| Compound | Functional | Remark | ΔE<sub>f</sub> [eV per atom] |
|---|---|---|---|
| amorphous C77Si23 at 2.924 g/cm³ | ML-r2SCAN+rVV10 | a learned potential made the glass | 0.54 |
| glassy tantalum-tellurium-selenium (38 at.% Ta, 45 at.% Te and 17 at.% Se) | ML-r2SCAN+rVV10 | a learned potential made the glass | -0.38 |
| amorphous W39In34Ba27 oxide | ML-r2SCAN+rVV10 | a learned potential made the glass | -2.41 |
| amorphous Co55Si38Ti7 oxide | ML-r2SCAN+rVV10 | a learned potential made the glass | -2.41 |
| glassy silicon-antimony-selenium-sulfur (20 at.% Si, 22 at.% Sb, 41 at.% Se and 17 at.% S) | ML-r2SCAN+rVV10 | a learned potential made the glass | -0.35 |
| glassy Ba-Al-Si-O (cation ratio Ba:Al:Si = 37:35:28) | ML-r2SCAN+rVV10 | a learned potential made the glass | -3.23 |
| amorphous Cu61Au21La16P2 | ML-r2SCAN | a learned potential made the glass | -0.24 |
| glassy tin-arsenic-tellurium-selenium (4 at.% Sn, 23 at.% As, 55 at.% Te and 18 at.% Se) | ML-r2SCAN+rVV10 | a learned potential made the glass | 0.06 |
| amorphous B47Si35Al18 oxynitride with 48% N | ML-r2SCAN+rVV10 | a learned potential made the glass | -1.88 |
| glassy B-Hf-Al-O (cation ratio B:Hf:Al = 74:15:11) | ML-r2SCAN+rVV10 | a learned potential made the glass | -2.81 |
| glassy silicon-boron-carbon-oxygen (43 at.% Si, 8 at.% B, 41 at.% C and 8 at.% O, 1.870 g/cc) | ML-r2SCAN+rVV10 | a learned potential made the glass | 0.01 |
| amorphous Al44B27Ni16K13 oxide | ML-r2SCAN+rVV10 | a learned potential made the glass | -2.74 |
| glassy barium-germanium-antimony (36 at.% Ba, 24 at.% Ge and 40 at.% Sb) | ML-r2SCAN+rVV10 | a learned potential made the glass | -0.60 |
| glassy lanthanum-tungsten-antimony-tellurium (30 at.% La, 13 at.% W, 32 at.% Sb and 25 at.% Te) | ML-r2SCAN+rVV10 | a learned potential made the glass | -0.69 |
| glassy germanium-arsenic-selenium (19 at.% Ge, 22 at.% As and 59 at.% Se) | ML-r2SCAN+rVV10 | a learned potential made the glass | -0.12 |
| glassy yttrium-carbon-hydrogen (52 at.% Y, 36 at.% C and 12 at.% H, 2.717 g/cc) | ML-r2SCAN+rVV10 | a learned potential made the glass | -0.19 |
| non-crystalline tungsten-zirconium-zinc (59 at.% W, 21 at.% Zr and 20 at.% Zn) | ML-r2SCAN | a learned potential made the glass | 0.29 |
| amorphous Al49Si44P7 oxynitride with 12% N | ML-r2SCAN+rVV10 | a learned potential made the glass | -2.77 |
| glassy Al<sub>37.2</sub>Si<sub>5.1</sub>O<sub>40.9</sub>N<sub>16.7</sub> | ML-r2SCAN+rVV10 | a learned potential made the glass | -2.60 |
| non-crystalline tantalum-titanium (87 at.% Ta and 13 at.% Ti) | ML-r2SCAN | a learned potential made the glass | 0.18 |
| glassy germanium-arsenic-sulfur (22 at.% Ge, 22 at.% As and 56 at.% S) | ML-r2SCAN+rVV10 | a learned potential made the glass | -0.18 |
| amorphous Zn61Al39 oxide | ML-r2SCAN+rVV10 | a learned potential made the glass | -2.28 |
| non-crystalline nickel-tantalum-silicon (63 at.% Ni, 25 at.% Ta and 12 at.% Si) | ML-r2SCAN | a learned potential made the glass | -0.26 |
| glassy Hf<sub>22</sub>Si<sub>12.1</sub>La<sub>3.8</sub>O<sub>38.5</sub>N<sub>23.6</sub> | ML-r2SCAN+rVV10 | a learned potential made the glass | -2.70 |
| glassy Bi-Ta-Nb-Al-O (cation ratio Bi:Ta:Nb:Al = 51:20:20:9) | ML-r2SCAN+rVV10 | a learned potential made the glass | -2.28 |
| glassy In-Ga-Sn-Sr-O (cation ratio In:Ga:Sn:Sr = 61:19:12:8) | ML-r2SCAN+rVV10 | a learned potential made the glass | -1.91 |
| glassy Si<sub>28.3</sub>Ca<sub>15.2</sub>O<sub>26</sub>N<sub>30.5</sub> | ML-r2SCAN+rVV10 | a learned potential made the glass | -2.11 |
| glassy selenium-sulfur (82 at.% Se and 18 at.% S) | ML-r2SCAN+rVV10 | a learned potential made the glass | 0.10 |
| glassy yttrium-germanium-antimony (52 at.% Y, 20 at.% Ge and 28 at.% Sb) | ML-r2SCAN+rVV10 | a learned potential made the glass | -0.81 |
| glassy Hf<sub>35.1</sub>Zr<sub>2.2</sub>O<sub>38.9</sub>N<sub>23.8</sub> | ML-r2SCAN+rVV10 | a learned potential made the glass | -2.93 |
| glassy phosphorus-tellurium-selenium (38 at.% P, 48 at.% Te and 14 at.% Se) | ML-r2SCAN+rVV10 | a learned potential made the glass | 0.14 |
| glassy Si-K-P-B-O (cation ratio Si:K:P:B = 51:29:10:10) | ML-r2SCAN+rVV10 | a learned potential made the glass | -2.74 |